## InMn2VO6 in R-3
ML-r2SCAN+U shifted to the HSE06 gap results
index of refraction at 589 nm for light polarized perpendicular to the c-axis: 3.0

## TlScSnCl6 in P312
ML-r2SCAN+rVV10 shifted to the HSE06 gap results
index of refraction at 589 nm for light polarized perpendicular to the c-axis: 2.0

## rhombohedral SnLa2At2 in No. 166
ML-r2SCAN+rVV10 shifted to the HSE06 gap results
index of refraction at 589 nm for light polarized perpendicular to the c-axis: 2.2

## InAl2TiO6 in R-3
ML-r2SCAN+U shifted to the HSE06 gap results
index of refraction at 589 nm for light polarized perpendicular to the c-axis: 2.0

## rhombohedral ScY2SmS6 in No. 146
ML-r2SCAN+rVV10 shifted to the HSE06 gap results
index of refraction at 589 nm for light polarized perpendicular to the c-axis: 2.5

## rhombohedral FeNpTeF10 in No. 146
ML-r2SCAN shifted to the HSE06 gap results
index of refraction at 589 nm for light polarized perpendicular to the c-axis: 1.6

## BaGeF6 in R-3m
ML-r2SCAN shifted to the HSE06 gap results
index of refraction at 589 nm for light polarized perpendicular to the c-axis: 1.5

## rhombohedral MnCl2 (manganese(II) chloride) in No. 166
ML-r2SCAN+U+rVV10 shifted to the HSE06 gap results
index of refraction at 589 nm for light polarized perpendicular to the c-axis: 1.9

## Y6MnGe2Se14 in P3
ML-r2SCAN shifted to the HSE06 gap results
index of refraction at 589 nm for light polarized perpendicular to the c-axis: 3.1

## rhombohedral CaLiBr3 in No. 161
ML-r2SCAN+rVV10 shifted to the HSE06 gap results
index of refraction at 589 nm for light polarized perpendicular to the c-axis: 1.8

## trigonal AlCaIO6 in No. 163
ML-r2SCAN shifted to the HSE06 gap results
index of refraction at 589 nm for light polarized perpendicular to the c-axis: 1.8

## Rb3Tl2Te5F30 in R-3m
ML-r2SCAN shifted to the HSE06 gap results
index of refraction at 589 nm for light polarized perpendicular to the c-axis: 1.6

## Mg2Mn3Tl3PbBr15 in P-3m1
ML-r2SCAN+U+rVV10 shifted to the HSE06 gap results
index of refraction at 589 nm for light polarized perpendicular to the c-axis: 2.1

## rhombohedral CoAgS2 in No. 166
ML-r2SCAN shifted to the HSE06 gap results
index of refraction at 589 nm for light polarized perpendicular to the c-axis: 3.8

## tetragonal Ca2GeO4 (calcium orthogermanate) in No. 91
ML-r2SCAN+U shifted to the HSE06 gap results
index of refraction at 589 nm for light polarized perpendicular to the c-axis: 1.8

## Sc2UF6 in P321
ML-r2SCAN+U shifted to the HSE06 gap results
index of refraction at 589 nm for light polarized perpendicular to the c-axis: 2.1